{"compound": "Sr6Ta2Nb4O21", "space_group": "P1, #1", "system": "H(i) defect", "method": "ML-DD-RSH-CAM", "remark": "further charges may be stable", "(0/-) CTL above the VBM [eV]": 5.11}